Output of a DFT surrogate for materials that may not exist (not calculations):

Ga2CdSiP4(001) surface [P-42m, no. 111]; ML-r2SCAN meta-GGA; ionization potential 4.8 eV
BeSiAs2(110) surface [P-42c, no. 112]; ML-r²SCAN+rVV10; ionization potential 5.4 eV
ThKAs2(010) surface [Cc, no. 9]; ML-r2SCAN meta-GGA; ionization potential 3.2 eV
ordered MgTe0.25S0.75(11-20) surface [R3m, no. 160]; ML-r²SCAN+rVV10; ionization potential 5.6 eV
Nb2Mg2CuO8(11-1) surface [C2/c, no. 15]; ML-r2SCAN meta-GGA; ionization potential 6.2 eV
LaSbS3(110) surface [P2_1/c, no. 14]; ML-r2SCAN meta-GGA; ionization potential 5.5 eV
CuONI(010) surface [Pnma, no. 62]; ML-r²SCAN+rVV10; ionization potential 5.8 eV
iron tetraphosphide (FeP4) [P2/c, no. 13], (10-1) face; ML-r²SCAN+rVV10; ionization potential 5.3 eV
Nd4P2Se3(11-1) surface [P1, no. 1]; ML-r2SCAN meta-GGA (remark: 4f levels left out); ionization potential 4.7 eV
CdRb2Si(021) surface [Cmcm, no. 63]; ML-r2SCAN meta-GGA; ionization potential 1.8 eV
cubic antiperovskite Sr3PN(110) surface; ML-r2SCAN meta-GGA; ionization potential 1.7 eV
As2Te2O9(10-11) surface [R-3c, no. 167]; ML-r2SCAN meta-GGA; ionization potential 6.8 eV